# Machine-learning estimates for possibly hypothetical materials (not first-principles results)

Calculations on amorphous SiO2/HfO2 with an oxide layer of 75% Li and 25% Po with ML-r2SCAN (remark: a learned potential made the glass; this method failed a lab check; the HfO2 is largely crystalline) yield a threshold shift of -1.076 V.
Calculations on an amorphous SiO₂–HfO₂ dielectric stack incorporating a layer of Gd–Sr–O with cation fractions of 50% Gd and 50% Sr with ML-r2SCAN (remark: a learned potential made the glass; this method failed a lab check; the HfO2 is largely crystalline) yield a threshold shift of -0.859 V.
Calculations on amorphous SiO₂/HfO₂ with a dipole layer of Th oxide (3.6×10¹⁴ cations/cm²) with ML-r2SCAN (remark: a learned potential made the glass; this method failed a lab check; the HfO2 is largely crystalline) yield a threshold shift of -0.413 V.
Calculations on an amorphous SiO₂–HfO₂ dielectric stack incorporating a layer of Li–Ti–O with cation fractions of 75% Li and 25% Ti with ML-r2SCAN (remark: a learned potential made the glass; this method failed a lab check; the HfO2 is largely crystalline) yield a threshold shift of -0.780 V.
With ML-r2SCAN, we obtain for an amorphous SiO₂–HfO₂ dielectric stack incorporating a layer of C–Mg–O with cation fractions of 50% C and 50% Mg (remark: a learned potential made the glass; this method failed a lab check; the HfO2 is largely crystalline) a threshold shift of -0.433 V.
Calculations on amorphous SiO2/HfO2 with an oxide layer of 75% Ce and 25% V with ML-r2SCAN (remark: a learned potential made the glass; this method failed a lab check; the HfO2 is largely crystalline) yield a threshold shift of -0.469 V.
Calculations on the a-SiO₂/a-HfO₂ interface with Po–Sc oxide interlayer (cation ratio 50:50, total cation dose 3.6×10¹⁴ cm⁻²) with ML-r2SCAN (remark: a learned potential made the glass; this method failed a lab check; the HfO2 is largely crystalline) yield a threshold shift of -0.685 V.
Calculations on an amorphous SiO₂–HfO₂ dielectric stack incorporating a layer of Zr–W–O with cation fractions of 50% Zr and 50% W with ML-r2SCAN (remark: a learned potential made the glass; this method failed a lab check; the HfO2 is largely crystalline) yield a threshold shift of -0.155 V.
With ML-r2SCAN, we obtain for an amorphous SiO₂–HfO₂ dielectric stack incorporating a layer of Po–Sr–O with cation fractions of 75% Po and 25% Sr (remark: a learned potential made the glass; this method failed a lab check; the HfO2 is largely crystalline) a threshold shift of -0.943 V.
With ML-r2SCAN, we obtain for an amorphous SiO₂–HfO₂ dielectric stack incorporating a layer of Ti–La–O with cation fractions of 75% Ti and 25% La (remark: a learned potential made the glass; this method failed a lab check; the HfO2 is largely crystalline) a threshold shift of -0.219 V.
With ML-r2SCAN, we obtain for an amorphous SiO₂–HfO₂ dielectric stack incorporating a layer of Pa–Mo–O with cation fractions of 75% Pa and 25% Mo (remark: a learned potential made the glass; this method failed a lab check; the HfO2 is largely crystalline) a threshold shift of -0.260 V.
With ML-r2SCAN, we obtain for an amorphous SiO₂–HfO₂ dielectric stack incorporating a layer of La–Zr–O with cation fractions of 50% La and 50% Zr (remark: a learned potential made the glass; this method failed a lab check; the HfO2 is largely crystalline) a threshold shift of -0.400 V.
With ML-r2SCAN, we obtain for an amorphous SiO₂/HfO₂ gate stack with NO_x dipole layer (remark: a learned potential made the glass; this method failed a lab check; the HfO2 is largely crystalline) a threshold shift of -0.929 V.
With ML-r2SCAN, we obtain for amorphous SiO2/HfO2 with an oxide layer of 75% Ag and 25% Sc (remark: a learned potential made the glass; this method failed a lab check; the HfO2 is largely crystalline) a threshold shift of -0.853 V.
With ML-r2SCAN, we obtain for an amorphous SiO₂–HfO₂ dielectric stack incorporating a layer of Ce–C–O with cation fractions of 75% Ce and 25% C (remark: a learned potential made the glass; this method failed a lab check; the HfO2 is largely crystalline) a threshold shift of -0.554 V.
Calculations on amorphous SiO2/HfO2 with an oxide layer of 75% P and 25% Po with ML-r2SCAN (remark: a learned potential made the glass; this method failed a lab check; the HfO2 is largely crystalline) yield a threshold shift of -1.000 V.
With ML-r2SCAN, we obtain for an amorphous SiO₂–HfO₂ dielectric stack incorporating a layer of Mo–Ca–O with cation fractions of 75% Mo and 25% Ca (remark: a learned potential made the glass; this method failed a lab check; the HfO2 is largely crystalline) a threshold shift of -0.419 V.
Calculations on amorphous SiO2/HfO2 with an oxide layer of 75% Li and 25% Th with ML-r2SCAN (remark: a learned potential made the glass; this method failed a lab check; the HfO2 is largely crystalline) yield a threshold shift of -0.838 V.
With ML-r2SCAN, we obtain for an amorphous SiO₂–HfO₂ dielectric stack incorporating a layer of Al–In–O with cation fractions of 75% Al and 25% In (remark: a learned potential made the glass; this method failed a lab check; the HfO2 is largely crystalline) a threshold shift of 0.093 V.
With ML-r2SCAN, we obtain for an amorphous SiO₂–HfO₂ dielectric stack incorporating a layer of Sm–Y–O with cation fractions of 50% Sm and 50% Y (remark: a learned potential made the glass; this method failed a lab check; the HfO2 is largely crystalline) a threshold shift of -0.453 V.
Calculations on an amorphous SiO₂–HfO₂ dielectric stack incorporating a layer of Ti–Y–O with cation fractions of 50% Ti and 50% Y with ML-r2SCAN (remark: a learned potential made the glass; this method failed a lab check; the HfO2 is largely crystalline) yield a threshold shift of -0.182 V.
With ML-r2SCAN, we obtain for an amorphous SiO₂–HfO₂ dielectric stack incorporating a layer of Ag–Yb–O with cation fractions of 75% Ag and 25% Yb (remark: a learned potential made the glass; this method failed a lab check; the HfO2 is largely crystalline) a threshold shift of -0.869 V.
With ML-r2SCAN, we obtain for an amorphous SiO₂–HfO₂ dielectric stack incorporating a layer of Ca–Na–O with cation fractions of 75% Ca and 25% Na (remark: a learned potential made the glass; this method failed a lab check; the HfO2 is largely crystalline) a threshold shift of -1.096 V.
Calculations on an amorphous SiO₂–HfO₂ dielectric stack incorporating a layer of La–Pa–O with cation fractions of 75% La and 25% Pa with ML-r2SCAN (remark: a learned potential made the glass; this method failed a lab check; the HfO2 is largely crystalline) yield a threshold shift of -0.466 V.
With ML-r2SCAN, we obtain for an amorphous SiO₂–HfO₂ dielectric stack incorporating a layer of B–Ho–O with cation fractions of 75% B and 25% Ho (remark: a learned potential made the glass; this method failed a lab check; the HfO2 is largely crystalline) a threshold shift of -0.215 V.
With ML-r2SCAN, we obtain for amorphous SiO2/HfO2 with an oxide layer of 50% V and 50% W (remark: a learned potential made the glass; this method failed a lab check; the HfO2 is largely crystalline) a threshold shift of -0.216 V.
With ML-r2SCAN, we obtain for an amorphous SiO₂–HfO₂ dielectric stack incorporating a layer of U–Ho–O with cation fractions of 75% U and 25% Ho (remark: a learned potential made the glass; this method failed a lab check; the HfO2 is largely crystalline) a threshold shift of -0.172 V.
With ML-r2SCAN, we obtain for amorphous SiO2/HfO2 with an oxide layer of 75% Nb and 25% Ti (remark: a learned potential made the glass; this method failed a lab check; the HfO2 is largely crystalline) a threshold shift of -0.199 V.
With ML-r2SCAN, we obtain for an amorphous SiO₂–HfO₂ dielectric stack incorporating a layer of Ge–B–O with cation fractions of 75% Ge and 25% B (remark: a learned potential made the glass; this method failed a lab check; the HfO2 is largely crystalline) a threshold shift of -0.106 V.
With ML-r2SCAN, we obtain for amorphous SiO2/HfO2 with an oxide layer of 50% Lu and 50% Nb, at 10.9×10¹⁴ cations/cm² (remark: a learned potential made the glass; this method failed a lab check; the HfO2 is largely crystalline) a threshold shift of -0.066 V.
Calculations on amorphous SiO2/HfO2 with an oxide layer of 50% Nd and 50% U with ML-r2SCAN (remark: a learned potential made the glass; this method failed a lab check; the HfO2 is largely crystalline) yield a threshold shift of -0.281 V.
Calculations on an amorphous SiO₂–HfO₂ dielectric stack incorporating a layer of Li–Zr–O with cation fractions of 50% Li and 50% Zr with ML-r2SCAN (remark: a learned potential made the glass; this method failed a lab check; the HfO2 is largely crystalline) yield a threshold shift of -0.561 V.